Approximate values from a learned model for real and hypothetical materials (not calculations)

Pnma Ru2Si(001) on Pnma MoO3(100) by ML-r²SCAN+rVV10 with HSE06 band edges (remark: this method failed a lab check) -> Schottky barrier to the conduction band 0.21 eV
PbO (100) [Pbcm] contacted by Ta2C (10-10) [P-3m1] by ML-r²SCAN+rVV10 with HSE06 band edges (remark: this method failed a lab check) -> Schottky barrier to the conduction band 0.35 eV
GaN (100) [F-43m] contacted by C (0001) [P63/mmc] by ML-r²SCAN+rVV10 with HSE06 band edges (remark: this method failed a lab check) -> Schottky barrier to the conduction band 0.88 eV
Pm-3m ScPd3(100) on P-3m1 ZrS2(0001) by ML-r²SCAN+rVV10 with HSE06 band edges (remark: this method failed a lab check) -> Schottky barrier to the conduction band 0.25 eV
NdSF (001) [P4/nmm] contacted by TiRe (100) [Pm-3m] by ML-r²SCAN+rVV10 with HSE06 band edges (remark: this method failed a lab check; 4f levels left out) -> Schottky barrier to the conduction band -0.17 eV
SrCuAs (10-10) [P63/mmc] contacted by V (100) [Im-3m] by ML-r²SCAN+rVV10 with HSE06 band edges (remark: this method failed a lab check) -> Schottky barrier to the conduction band 0.58 eV
RbLuS2 (10-11) [R-3m] contacted by Mo (110) [Im-3m] by ML-r²SCAN+rVV10 with HSE06 band edges (remark: this method failed a lab check) -> Schottky barrier to the conduction band 0.63 eV
P6/mmm TaB2(10-12) on Fm-3m MgO(100), fit 2 by ML-r²SCAN+rVV10 with HSE06 band edges (remark: this method failed a lab check) -> Schottky barrier to the conduction band 2.58 eV
SiO2 (110) [I-42d] contacted by Ti2AlN (0001) [P63/mmc] by ML-r²SCAN+rVV10 with HSE06 band edges (remark: this method failed a lab check) -> Schottky barrier to the conduction band 2.44 eV
MoS2 (0001) [R3m] contacted by LaPd3 (100) [Pm-3m] by ML-r²SCAN+rVV10 with HSE06 band edges (remark: this method failed a lab check) -> Schottky barrier to the conduction band 0.61 eV
HfPdSn (110) [F-43m] contacted by Ag (100) [Fm-3m] by ML-r²SCAN+rVV10 with HSE06 band edges (remark: this method failed a lab check) -> Schottky barrier to the conduction band 0.26 eV
RbErO2 (0001) [R-3m] contacted by Mo2GaC (0001) [P63/mmc] by ML-r²SCAN+rVV10 with HSE06 band edges (remark: this method failed a lab check; 4f levels left out) -> Schottky barrier to the conduction band 4.41 eV
LaP (100) [Fm-3m] contacted by TaNi3 (001) [Pmmn] by ML-r²SCAN+rVV10 with HSE06 band edges (remark: this method failed a lab check) -> Schottky barrier to the conduction band -0.41 eV
NaCl (100) [Fm-3m] contacted by ScSi (001) [Cmcm], fit 2 by ML-r²SCAN+rVV10 with HSE06 band edges (remark: this method failed a lab check) -> Schottky barrier to the conduction band 1.74 eV
SnSe (100) [Pnma] contacted by Cu6Sn5 (100) [C2/c] by ML-r²SCAN+rVV10 with HSE06 band edges (remark: this method failed a lab check) -> Schottky barrier to the conduction band 0.35 eV
AlInP2 (001) [P-4m2] [zincblende (100)] contacted by WC (10-10) [P-6m2] by ML-r²SCAN+rVV10 with HSE06 band edges (remark: this method failed a lab check) -> Schottky barrier to the conduction band 1.20 eV